Values estimated by a neural network for possibly hypothetical materials.

[ML-r2SCAN] monoclinic Sc6Ni2Li (No. 13): ratio of absorption cross-section to particle volume for a small sphere suspended in water at wavelengths of 400 to 700 nm = 19.2 μm²/μm³
[ML-r2SCAN] orthorhombic YPt2Cu3 (No. 63): ratio of absorption cross-section to particle volume for a small sphere suspended in water at wavelengths of 400 to 700 nm = 16.8 μm²/μm³